Estimates for ideal, clean interfaces

1. Ba2ZrO4(110)/RbTmO2(0001) junction: ML-predicted r2SCAN+rVV10 separation work 0.23 J m⁻²
2. hexagonal C(0001)/GaPO4(0001) junction: ML-predicted r2SCAN+rVV10 (remark: this method failed a lab check: work of separation) separation work 0.37 J m⁻²
3. LaCd(100)/α-W(110) junction: ML-predicted r2SCAN+rVV10 separation work 2.89 J m⁻²
4. B6P(10-11)/CsGeI3(11-20) junction: ML-predicted r2SCAN+rVV10 separation work 1.44 J m⁻²
5. MgB2(0001)/ErMg(110) junction: ML-predicted r2SCAN+rVV10 separation work 4.37 J m⁻²
6. WSi2(101)/Ba2ZnN2(101) junction: ML-predicted r2SCAN+rVV10 (remark: this method failed a lab check: work of separation) separation work 0.82 J m⁻²
7. Co2AlSi2(0001)/SrHg(100) junction: ML-predicted r2SCAN+rVV10 separation work 2.3 J m⁻²
8. Au(111)/CaSnF6(11-20) junction: ML-predicted r2SCAN+rVV10 (remark: this method failed a lab check: work of separation) separation work 0.38 J m⁻²